{"formula": "MoB12", "sg": "Fm-3m", "xc": "ML-r2SCAN", "lowest plasmon energy [eV]": 4.6}
{"formula": "tetragonal RuZnIn2", "sg": "P4/mmm, No. 123", "xc": "ML-r2SCAN", "lowest plasmon energy [eV]": 13.5}
{"formula": "monoclinic Tm3Zr", "sg": "P2_1/m, No. 11", "xc": "ML-r2SCAN", "lowest plasmon energy [eV]": 13.1}
{"formula": "tetragonal LaVReW", "sg": "P4/mmm, No. 123", "xc": "ML-r2SCAN", "lowest plasmon energy [eV]": 13.0}
{"formula": "rhombohedral Er2Pt3Ge", "sg": "R-3m, No. 166", "xc": "ML-r2SCAN", "lowest plasmon energy [eV]": 14.5}
{"formula": "tetragonal Ca12TbSc2Te15", "sg": "I4/mmm, No. 139", "xc": "ML-r2SCAN+rVV10", "lowest plasmon energy [eV]": 0.9}
{"formula": "Ti2AgPd", "sg": "P4mm", "xc": "ML-r2SCAN", "lowest plasmon energy [eV]": 10.7}
{"formula": "orthorhombic Ni4Pd5Cu", "sg": "Pmm2, No. 25", "xc": "ML-r2SCAN", "lowest plasmon energy [eV]": 9.3}
{"formula": "Ag6ZnAl", "sg": "P4/mmm", "xc": "ML-r2SCAN", "lowest plasmon energy [eV]": 8.4}
{"formula": "orthorhombic Al10ZnCo3Ni5Au", "sg": "Cmmm, No. 65", "xc": "ML-r2SCAN", "lowest plasmon energy [eV]": 18.1}
{"formula": "Mn3In2Ru2Au", "sg": "Fm-3m", "xc": "ML-r2SCAN", "lowest plasmon energy [eV]": 13.6}
{"formula": "tetragonal Mn3TiGa2", "sg": "P4mm, No. 99", "xc": "ML-r2SCAN", "lowest plasmon energy [eV]": 15.9}
{"formula": "cubic Co2P (dicobalt phosphide)", "sg": "Fm-3m, No. 225", "xc": "ML-r2SCAN", "lowest plasmon energy [eV]": 21.2}
{"formula": "tetragonal VPd7", "sg": "P4/mmm, No. 123", "xc": "ML-r2SCAN", "lowest plasmon energy [eV]": 8.1}
{"formula": "Sr2Al3Ga2Si2Au3", "sg": "Cmmm", "xc": "ML-r2SCAN", "lowest plasmon energy [eV]": 13.3}
{"formula": "orthorhombic Hf2IrPd", "sg": "Pmm2, No. 25", "xc": "ML-r2SCAN", "lowest plasmon energy [eV]": 13.4}
{"formula": "orthorhombic Nb4Rh17Te4", "sg": "Amm2, No. 38", "xc": "ML-r2SCAN", "lowest plasmon energy [eV]": 15.8}
{"formula": "MgHf4GaC2", "sg": "P-6m2", "xc": "ML-r2SCAN", "lowest plasmon energy [eV]": 16.1}
{"formula": "LaIn5Pt", "sg": "Pm", "xc": "ML-r2SCAN", "lowest plasmon energy [eV]": 12.0}
{"formula": "tetragonal Sc5Ni2Pd2Sb", "sg": "P4/mbm, No. 127", "xc": "ML-r2SCAN", "lowest plasmon energy [eV]": 12.9}
{"formula": "hexagonal SrPd6SnAs3", "sg": "P-6m2, No. 187", "xc": "ML-r2SCAN", "lowest plasmon energy [eV]": 14.6}
{"formula": "monoclinic Sc2In3Sb2", "sg": "C2/m, No. 12", "xc": "ML-r2SCAN", "lowest plasmon energy [eV]": 13.0}
{"formula": "orthorhombic Th4Ti2N3", "sg": "Pmmm, No. 47", "xc": "ML-r2SCAN", "lowest plasmon energy [eV]": 13.7}
{"formula": "CrNiRuZn", "sg": "Pmmm", "xc": "ML-r2SCAN", "lowest plasmon energy [eV]": 14.6}